Zn2Mo3O8 [P63mc], N on the O site (N(O)) by an ML model of the study of a defect (r2SCAN, against HSE06's band edges) (remark: further charges may be stable) => E_f(defect) at EF = (EV + EC)/2 for the most favorable chemical potentials 1.26 eV
WO(P2O7) [C2/m], Sb on the W site (Sb(W)), in the growth limit that most favours this defect by ML-r2SCAN+rVV10 with HSE06 band edges (remark: further charges may be stable) => midgap formation energy 1.88 eV
SrBi2O4 [C2/m], Y on the Bi site (Y(Bi)), in the growth limit that most favours this defect by ML-r2SCAN+rVV10 with HSE06 band edges (remark: further charges may be stable) => midgap formation energy 1.00 eV
Ba3Nb2VO9 [P-3m1], Nb interstitial (Nb(i)), in the growth limit that most favours this defect by ML-r2SCAN with HSE06 band edges (remark: further charges may be stable) => midgap formation energy 4.24 eV
SrCaZn2As3 [C2/m], Cl at an interstitial site (Cl(i)) by an ML model of the study of a defect (r2SCAN, against HSE06's band edges) (remark: further charges may be stable) => E_f(defect) at EF = (EV + EC)/2 for the most favorable chemical potentials 2.59 eV
BSe2 [P21/c], Ni on the Se site (Ni(Se)), in the growth limit that most favours this defect by ML-r2SCAN+rVV10 with HSE06 band edges (remark: further charges may be stable) => midgap formation energy 2.04 eV
Al2Ge2O7 [C2/c], H at an interstitial site (H(i)) by an ML model of the study of a defect (r2SCAN, against HSE06's band edges) (remark: further charges may be stable) => E_f(defect) at EF = (EV + EC)/2 for the most favorable chemical potentials 0.42 eV
Ba3AlP3 [Pnma], P vacancy defect (v(P)), in the growth limit that most favours this defect by ML-r2SCAN with HSE06 band edges (remark: further charges may be stable) => midgap formation energy 0.16 eV
SeAs2 [P21/c], As vacancy defect (v(As)), in the growth limit that most favours this defect by ML-r2SCAN with HSE06 band edges (remark: further charges may be stable) => midgap formation energy 1.05 eV
Si3N4 [P31c], interstitial Li, in the growth that favours it most by ML-r2SCAN with HSE06 band edges (remark: further charges may be stable) => midgap formation energy 0.80 eV
Sr3GeO [Pnma], Mn on the Sr site (Mn(Sr)), in the growth limit that most favours this defect by ML-r2SCAN with HSE06 band edges (remark: further charges may be stable) => midgap formation energy 1.64 eV
SrCuSeF [P4/nmm], Y on Sr's site, in the growth that favours it most by ML-r2SCAN with HSE06 band edges (remark: further charges may be stable) => midgap formation energy 1.50 eV
SrY2S4 [I-42d], N on S's site, in the growth that favours it most by ML-r2SCAN with HSE06 band edges (remark: further charges may be stable) => midgap formation energy 1.79 eV
GeSe2 [Fdd2], Ag on the Ge site (Ag(Ge)) by an ML model of the study of a defect (r2SCAN+rVV10, against HSE06's band edges) (remark: further charges may be stable) => E_f(defect) at EF = (EV + EC)/2 for the most favorable chemical potentials 1.43 eV
YFeTeO6 [P-31c], As on Te's site, in the growth that favours it most by ML-r2SCAN with HSE06 band edges (remark: further charges may be stable) => midgap formation energy 1.00 eV
Rb2HgO2 [I4/mmm], vanadium on the Hg site, in the growth limit that most favours this defect by ML-r2SCAN with HSE06 band edges (remark: further charges may be stable) => midgap formation energy 3.52 eV
Ca3AlSb3As6 [P-1], As interstitial (As(i)), in the growth limit that most favours this defect by ML-r2SCAN+rVV10 with HSE06 band edges (remark: further charges may be stable) => midgap formation energy 1.23 eV
CaGa2S4 [P4/nbm], Ga vacancy defect (v(Ga)), in the growth limit that most favours this defect by ML-r2SCAN+rVV10 with HSE06 band edges (remark: further charges may be stable) => midgap formation energy 2.18 eV
Zn4Se3S [R3m], N on the Se site (N(Se)) by an ML model of the study of a defect (r2SCAN+rVV10, against HSE06's band edges) (remark: further charges may be stable) => E_f(defect) at EF = (EV + EC)/2 for the most favorable chemical potentials 1.47 eV
MgBe2As2 [P-3m1], antisite As on the Mg sublattice (As(Mg)), in the growth limit that most favours this defect by ML-r2SCAN+rVV10 with HSE06 band edges (remark: further charges may be stable) => midgap formation energy 2.36 eV
ZnBeS2 [Pca21], P on the S site (P(S)) by an ML model of the study of a defect (r2SCAN, against HSE06's band edges, with one trapped carrier's self-interaction removed) (remark: further charges may be stable) => E_f(defect) at EF = (EV + EC)/2 for the most favorable chemical potentials 0.51 eV
Ca2Ge3O8 [C2/m], N on the O site (N(O)), in the growth limit that most favours this defect by ML-r2SCAN with HSE06 band edges (remark: further charges may be stable) => midgap formation energy 2.76 eV
BaMg3(CO3)4 [R32], Cl on the O site (Cl(O)), in the growth limit that most favours this defect by ML-r2SCAN with HSE06 band edges (remark: further charges may be stable) => midgap formation energy 3.34 eV
TeO2 [P41212], Ni on the Te site (Ni(Te)), in the growth limit that most favours this defect by ML-r2SCAN with HSE06 band edges (remark: further charges may be stable) => midgap formation energy 1.49 eV